Ba2YCoO6 (C2/m), (31-1) surface, from the bulk band edges | ML-r²SCAN+U | ionization potential (IP): 5.6 eV
bismuth gallium sulfide BiGaS3 (Pnma, no. 62), (101) face, from the bulk band edges | ML-DFT-HSE06 | ionization potential (IP): 6.2 eV
Mg2Ge (Fm-3m), (331) surface, from the bulk band edges | ML-DFT-r2SCAN | ionization potential (IP): 3.7 eV
BaCd2TiO5 (Immm), (100) surface, from the bulk band edges | ML-DFT-HSE06 | ionization potential (IP): 5.7 eV
BiSc(PO4)2 (P4mm), (112) surface, from the bulk band edges | ML-DFT-r2SCAN | ionization potential (IP): 7.6 eV
AgOs(CO3)(OH) (Pmn2_1, no. 31), (210) face, from the bulk band edges | ML-DFT-r2SCAN | ionization potential (IP): 5.3 eV
C16H17IO3 (P-1, no. 2), (001) face, from the bulk band edges | ML-DFT-HSE06 | ionization potential (IP): 5.7 eV
TlLi6(BaO3)2F (Cm, no. 8), (001) face, from the bulk band edges | ML-DFT-HSE06 | ionization potential (IP): 4.8 eV
nickel niobate (P2_1/c, no. 14), (11-1) face, from the bulk band edges | ML-DFT-HSE06 | ionization potential (IP): 8.4 eV
Ba2InCuSiS6 (P2, no. 3), (100) face, from the bulk band edges | ML-DFT-r2SCAN | ionization potential (IP): 5.1 eV
BaInNbO5 (C2/c), (100) surface, from the bulk band edges | ML-DFT-r2SCAN | ionization potential (IP): 6.2 eV
ZnTaAsO6 (P312, no. 149), (11-22) face, from the bulk band edges | ML-DFT-r2SCAN | ionization potential (IP): 8.0 eV